# Properties predicted by machine learning for materials that may not exist

Mg5NiGe4O14 (R-3m, rhombohedral) by ML-r2SCAN+U+rVV10 → saturation magnetisation μ_0M_s 0.005 T
MgCrSn4S8 (R3m, rhombohedral) by ML-r2SCAN meta-GGA → phonon contribution to the Helmholtz free energy (T = 200 K) 13.9 meV per atom
Rb3Pr2Np3In3Br6Cl18 (P3, trigonal) by ML-r2SCAN+rVV10 → separation between the lowest conduction band and the next one of the same spin 0.02 eV
Sc8Mn3FeGe8 (C2/m) by ML-r2SCAN meta-GGA → Poisson's ratio (μ) 0.214
SrCaSe2 (P4/mmm, tetragonal) by ML-r2SCAN meta-GGA → minimum lattice thermal conductivity κ_min 0.621 W/(m·K)
Sr3As6Ir5Rh10 (P-43m, cubic) by ML-r2SCAN meta-GGA → net magnetization 0.001 Bohr magnetons per atom
Ga7Ag21PPd6 (Imm2, orthorhombic) by ML-r2SCAN meta-GGA → interband contribution to ε_2 at 3 eV 8.4
S6Ir2Zn (C2/m, monoclinic) by ML-r2SCAN meta-GGA → atomisation energy per atom including spin-orbit effects 4.03 eV/atom